# ML estimates for possibly hypothetical materials

With ML-r²SCAN, we obtain for a-SiO₂/a-HfO₂ (oxide layer: 75% Ta + 25% Sc) (remark: a learned potential made the glass; this method failed a lab check; the HfO2 is largely crystalline) a threshold voltage shift ΔVth of -0.119 V. With ML-r²SCAN+rVV10, we obtain for amorphous Zn45H33Ti22 at 1.896 g/cm³ (remark: a learned potential made the glass) a formation energy per atom (E_form) of -0.12 eV per atom. With an ML model of a dielectric-dependent hybrid + spin-orbit coupling, we obtain for the LaLuO₃/SrHfO₃ heterojunction on SrTiO₃(001) (remark: this method failed a lab check) a band offset VBM(first layer) − VBM(second layer) of 0.95 eV. With ML-HSE06, we obtain for CaMgP₂O₇ (P1̄) an optical permittivity ε_opt of 2.62. With ML-r²SCAN+rVV10 with HSE06 band edges, we obtain for an O substitutional on Te in AgLiGa₂Te₄ (I4̄2m) (remark: further charges may be stable) a (0/-) CTL above the VBM of 1.03 eV. Calculations on Mg3B6Rh2Au2S16 (I-4) with ML-r²SCAN yield a G-modulus of 43.8 GPa. Calculations on LiTa₄Tl₃O₁₂ (P4mm) with ML-r²SCANh (remark: without LO-TO splitting) yield a highest-frequency Γ mode without LO–TO splitting of 913 1/cm. Calculations on amorphous Hf84Sr9Zr7 oxide with ML-r²SCAN+rVV10 (remark: a learned potential made the glass) yield a modulus of elasticity of 137 GPa.